- CaZn3Ga5Cu4Sn (10-10) (space group P-62m): ML-RPBE adsorption energy of N by RPBE 0.48 eV
- PdLi2S4 (space group P2/m), (11-1) surface: an ML model of the study of adsorption in HSE06 (starting from r2SCAN's structures) adsorption energy of H by HSE06 -0.01 eV
- BiAu3 (10-10) (space group P63/mmc): an ML model of the study of adsorption in HSE06 (starting from r2SCAN's structures) adsorption energy of H by HSE06 0.13 eV
- ThTiO4 (11-1) (space group P2/c): an ML model of the study of adsorption in HSE06 (starting from r2SCAN's structures) adsorption energy of F by HSE06 1.17 eV
- Al3GaAs4 (102) (space group I-42m): an ML model of the study of adsorption in HSE06 (starting from r2SCAN+rVV10's structures) adsorption energy of S by HSE06 -0.07 eV
- Ho5AlS4 (10-110) (space group R-3m): ML-RPBE adsorption energy of NH by RPBE -0.90 eV
- Cr10NbV17S48 (space group C2/m), (001) surface: ML-RPBE adsorption energy of H by RPBE -0.20 eV
- Si25C23 (10-10) (space group P3m1): ML-RPBE adsorption energy of O by RPBE -0.67 eV
- W2RhB2 (112) (space group Immm): an ML model of the study of adsorption in HSE06+D4 (starting from r2SCAN's structures) adsorption energy of O by HSE06+D4 -1.37 eV
- La7YB8Pd8N8 (space group P4/nmm), (103) surface: ML-RPBE adsorption energy of N by RPBE -0.70 eV
- Cu3AuGa (100) (space group Pnma): an ML model of the study of adsorption in HSE06 (starting from r2SCAN's structures) adsorption energy of H by HSE06 -0.16 eV
- ZnAgTe (100) (space group P213): ML-r2SCAN adsorption energy of S by r2SCAN -0.17 eV
- BaYCuTe3 (space group Cmcm), (021) surface: an ML model of the study of adsorption in HSE06 (starting from r2SCAN's structures) adsorption energy of H by HSE06 0.88 eV
- Cu2ZnSiTeAs3 (space group Cm), (010) surface: ML-RPBE adsorption energy of H by RPBE -0.15 eV
- NaSr2Pt4C3 (space group I4/mmm), (112) surface: ML-r2SCAN adsorption energy of O by r2SCAN -0.45 eV
- Tm2Os3Ga10 (111) (space group P4/mbm): ML-RPBE adsorption energy of H by RPBE -0.64 eV
- Cs2Ag2TiS4 (211) (space group P42/mcm): ML-RPBE adsorption energy of C by RPBE 4.54 eV
- Y3Al4Ga3Pd10 (01-12) (space group R3): ML-r2SCAN adsorption energy of H by r2SCAN -0.60 eV
- Hf12V4TeS3 (10-11) (space group R3m): an ML model of the study of adsorption in HSE06 (starting from r2SCAN's structures) adsorption energy of H by HSE06 -1.31 eV
- CrAu7 (100) (space group Fm-3m): ML-RPBE adsorption energy of H by RPBE 0.27 eV
- Ru2FeSi (001) (space group P4/mmm): ML-RPBE adsorption energy of N by RPBE -0.60 eV
- SrMg2Te3 (13-1) (space group Cc): an ML model of the study of adsorption in HSE06+D4 (starting from r2SCAN's structures) adsorption energy of CO by HSE06+D4 -0.52 eV
- PbZr3O2 (11-22) (space group P63/mmc): ML-RPBE adsorption energy of H by RPBE -0.76 eV
- NbWTe4 (space group Pmn21), (001) surface: ML-RPBE adsorption energy of S by RPBE 0.76 eV
- Y6Rh5 (105) (space group Immm): ML-RPBE adsorption energy of H by RPBE -0.71 eV
- Zn2InAlS5 (space group P3m1), (11-20) surface: an ML model of the study of adsorption in HSE06 (starting from r2SCAN+rVV10's structures) adsorption energy of CO by HSE06 -0.55 eV
- ScGa2 (116) (space group I41/amd): ML-RPBE adsorption energy of O by RPBE -1.52 eV
- Zr2ScN (10-14) (space group R-3m): an ML model of the study of adsorption in HSE06+D4 (starting from r2SCAN's structures) adsorption energy of H2O by HSE06+D4 -1.34 eV
- ZnW2O4 (100) (space group Pbam): an ML model of the study of adsorption in HSE06 (starting from r2SCAN's structures) adsorption energy of H by HSE06 -0.33 eV
- Ta3GaC (130) (space group Cmcm): ML-r2SCAN adsorption energy of H by r2SCAN -1.24 eV
- Zr2NbN2 (131) (space group C2/c): ML-RPBE adsorption energy of H by RPBE -0.68 eV
- Li7Zr4N7 (01-13) (space group P3m1): an ML model of the study of adsorption in HSE06+D4 (starting from r2SCAN's structures) adsorption energy of CO by HSE06+D4 -1.64 eV